Approximate values from a learned model for real and hypothetical materials.

Formula  Symmetry  Case  Theory  Remark  Transition level above valence band (+1/0) [eV]
Cl₂Te₃Zn₃  R3̄  Br incorporated on the Te sublattice  ML-r2SCAN with HSE06 band edges  further charges may be stable  1.38
Al₃N₈TaW₃  Cmcm  Se incorporated on the N sublattice  ML-HSE06  further charges may be stable  1.25
SbN (antimony nitride)  Pnma  La incorporated on the Sb sublattice  ML-r2SCAN+rVV10 with HSE06 band edges  further charges may be stable  0.02
spinel magnesium scandium sulfide  -  Co incorporated on the Mg sublattice  ML-r2SCAN with HSE06 band edges  further charges may be stable  0.36
BiB₃O₆ (BiBO)  P2₁/c  Sn incorporated on the Bi sublattice  ML-HSE06  further charges may be stable  1.55
AgK₂Sb  Cmcm  Tm incorporated on the K sublattice  ML-DD-RSH-CAM  further charges may be stable; 4f levels left out  1.76
Ba₂P₂Se₆ (barium hexaselenohypodiphosphate)  P2₁/c  Cl incorporated on the Se sublattice  ML-r2SCAN+rVV10 with HSE06 band edges  further charges may be stable  1.39
SiO₂ (silicon dioxide)  C222₁  P incorporated on the Si sublattice  ML-HSE06  further charges may be stable  5.85